Machine-learning estimates, not calculations

Task: estimate the surrogate HSE06 result for a nearest-neighbor pair of a Zr atom occupying a Hf site and Mo substituting for Hf in monoclinic HfO2 (space group P21/c) (remark: shallow levels aren't counted).
Answer: (-1/-3) level measured from the valence band maximum 5.54 eV